# ML estimates for known or invented materials

1. Tl5PbSi3 (C2/c): ML-DFT-r2SCAN shear modulus μ 10 GPa
2. orthorhombic GaSiSrZn2 (Pca21): ML-DFT-r2SCAN shear modulus μ 44 GPa
3. tetragonal Ta2Y (P42/mnm): ML-DFT-r2SCAN shear modulus μ 45 GPa
4. Sr2CaPd3C4 (P-4m2): ML-r²SCAN+rVV10 shear modulus μ 36 GPa
5. triclinic CGa2Pd (P-1): ML-DFT-PBEsol shear modulus μ 50 GPa
6. hexagonal Al3InSe4 (P-6m2): ML-DFT-r2SCAN shear modulus μ 13 GPa
7. trigonal K3O8P3 (P-3m1): ML-r²SCAN+U+rVV10 shear modulus μ 20 GPa
8. monoclinic BaFFeKO5W (C2): ML-r²SCAN+U shear modulus μ 45 GPa
9. tetragonal MnRuTa6 (I4/mmm): ML-DFT-r2SCAN shear modulus μ 96 GPa
10. ScZrPt2SnBi (P-4m2): ML-DFT-r2SCAN shear modulus μ 58 GPa
11. tetragonal B4Cs2H16Mn (I41/amd): ML-DFT-r2SCAN shear modulus μ 6 GPa
12. orthorhombic AuCuMgO6V2 (Pnnm): ML-r²SCAN+U shear modulus μ 55 GPa
13. orthorhombic Be2O7Si2Sr (Pmn21): ML-r²SCAN+U shear modulus μ 70 GPa
14. cubic Cu2LiSn (Fm-3m): ML-DFT-r2SCAN shear modulus μ 40 GPa
15. monoclinic BaMg2Mo4O16Sr (P21/m): ML-DFT-r2SCAN shear modulus μ 27 GPa
16. tetragonal BBa3Cu3Ga2Mg3 (I4/mmm): ML-DFT-r2SCAN shear modulus μ 17 GPa
17. Nb2W5 (R-3m): ML-DFT-r2SCAN shear modulus μ 121 GPa
18. tetragonal As4Be2SiTi (I-4): ML-r²SCAN+rVV10 shear modulus μ 44 GPa
19. CsCaFeIO6 (P21): ML-DFT-r2SCAN shear modulus μ 31 GPa
20. rhombohedral Br3Sc (R-3): ML-r²SCAN+rVV10 shear modulus μ 10 GPa
21. Ca14Ga19 (R-3c): ML-DFT-r2SCAN shear modulus μ 33 GPa
22. NdLuSc2O6 (P21/m): ML-DFT-r2SCAN shear modulus μ 91 GPa
23. Mn2CdCuO4 (P21): ML-r²SCAN+U shear modulus μ 26 GPa
24. tetragonal Co2PPd5Pt2 (P4/mmm): ML-DFT-r2SCAN shear modulus μ 67 GPa
25. Ca2ZnAsP (P21/m): ML-DFT-r2SCAN shear modulus μ 30 GPa
26. monoclinic BiFe2Li (P2/m): ML-DFT-r2SCAN shear modulus μ 23 GPa
27. rhombohedral Co3Hf2Ir15Ti (R-3m): ML-DFT-r2SCAN shear modulus μ 166 GPa
28. orthorhombic GePdSeY (Cmcm): ML-DFT-r2SCAN shear modulus μ 35 GPa
29. tetragonal Cu2GaMnTe4 (I-42m): ML-r²SCAN+rVV10 shear modulus μ 14 GPa
30. monoclinic Be2Ca2Cd3F16Zn (C2/m): ML-DFT-r2SCAN shear modulus μ 28 GPa
31. trigonal Ag2As2Th (P-3m1): ML-DFT-r2SCAN shear modulus μ 32 GPa
32. Al20Pd2C6Se9O11 (C2/m): ML-DFT-r2SCAN shear modulus μ 43 GPa